According to ML-HSE06, Rb$_{2}$NiF$_{6}$ (rubidium hexafluoronickelate(IV)) in Fm-3m has a predicted electronic band gap of 4.57 eV.
At the ML-r2SCAN level, largely disordered Cd3Al on amorphous ZrO2 with 7 O/nm² between them (remark: a learned potential made the glass) shows a work of adhesion W$_{ad}$ for rigid separation of 3.94 J/m².
According to ML-r2SCAN+rVV10, the Fm-3m ScSe (100)/I4/mcm Cr$_{5}$B$_{3}$ (112) interface (remark: this method failed a lab check) has a work of separation of 2.78 J/m².
According to ML-r2SCAN+rVV10, O$_{15}$Pb$_{6}$TaZr$_{2}$ in I-42d has a ΔH$_{f}$ of -2.10 eV atom⁻¹.
At the ML-r2SCAN+rVV10 level, Cl$_{6}$Cs$_{2}$MnSn in R-3 shows an average electron effective mass of 0.79 m_0.
At the ML-r2SCAN+rVV10 with HSE06 band edges level, P63/mmc Zr2InN(0001) on P-31m CaSb2O6(10-11) (remark: this method failed a lab check) shows a barrier height Φ$_{Bn}$ of 0.40 eV.
According to ML-r2SCAN, BaNi$_{5}$PtTe$_{12}$ in Pmm2 has a ΔH$_{f}$ of -0.38 eV atom⁻¹.
According to ML-HSE06, on the structure from r2SCAN, Al$_{6}$O$_{12}$W in R-3 has an electronic contribution to the dielectric constant of 3.67.
According to ML-r2SCAN, Au$_{4}$Sb$_{2}$Sn in C2/c has a bulk modulus K of 82 GPa.
At the ML-r2SCAN+rVV10 level, Pt(001) on Ti-ended Ti2SnC(0001) (211 MAX structure) (remark: this method failed a lab check) shows a work of separation of 6.35 J/m².
At the ML-r2SCAN level, HfIrY in Pnma shows a predicted electronic band gap of 0.00 eV.
At the ML-r2SCAN level, AlPdSi in Pnma shows an average linear thermal expansivity at T = 300 K of 11.3 ppm/°C.
According to ML-r2SCAN, a (2 1 1) slab of Ac$_{4}$Ir$_{3}$ in I-43d has a γ$_{surf}$ of 0.78 J/m².
At the ML-r2SCAN+rVV10 with HSE06 band edges level, substitutional Li on the Be site ($\mathrm{Li_{Be}}$) in BeMoS$_{2}$Se$_{2}$ in P-6m2 (at the allowed chemical potentials that minimize its formation energy) (remark: further charges may be stable) shows an E$_{form}$ (E$_{F}$ at midgap) of 0.58 eV.
At the ML-HSE06 level, a (1 3 1) slab of AlCa$_{2}$Mg$_{4}$N$_{9}$W$_{2}$ in Fmm2 (from the bulk band edges) shows an ionization potential (IP) of 4.96 eV.
According to ML-r2SCAN+rVV10, the P6$_{3}$/mmc Sr (0001)/C2/c SnNb$_{2}$O$_{6}$ (100) interface (remark: this method failed a lab check) has a work of separation of 2.09 J/m².
According to ML-r2SCAN+rVV10 with HSE06 band edges, the Td-WTe$_{2}$/monolayer PtSe$_{2}$ junction (remark: this method failed a lab check) has a barrier height Φ$_{Bn}$ of 0.74 eV.
According to ML-r2SCAN, HMg$_{2}$N$_{2}$ in I4/mmm has a bulk modulus K of 70 GPa.
At the ML-r2SCAN+D3 level, a-As$_{10}$Sb$_{11}$S$_{79}$ (remark: a learned potential made the glass) shows a per-atom formation energy of -0.01 eV atom⁻¹.
At the ML-r2SCAN with HSE06's shift level, a-(SiO$_{2}$)$_{0.624}$(ZrO$_{2}$)$_{0.183}$(Al$_{2}$O$_{3}$)$_{0.075}$(GeO$_{2}$)$_{0.118}$ (remark: a learned potential made the glass; this method failed a lab check) shows a predicted optical band gap (Tauc) of 5.91 eV.
According to ML-r2SCAN+rVV10, a neutral O monovacancy ($\mathrm{V_{O}}$) in O$_{11}$Pt$_{4}$Ta$_{4}$ in Pm (oxygen-rich environment) has a formation energy of 4.13 eV.
At the ML-r2SCAN level, As$_{9}$P$_{3}$S$_{16}$Sc$_{32}$ in P2/c shows an intrinsic resistivity at 300 K of 53 uOhm cm.
At the ML-r2SCAN+rVV10 level, Cl$_{9}$Nd$_{3}$S$_{2}$Zr in C2 shows an average electron effective mass of 6.0 m_0.
According to ML-r2SCAN+rVV10, a-(SiO$_{2}$)$_{0.91}$(SnO$_{2}$)$_{0.09}$ (remark: a learned potential made the glass) has a Young's modulus of 67 GPa.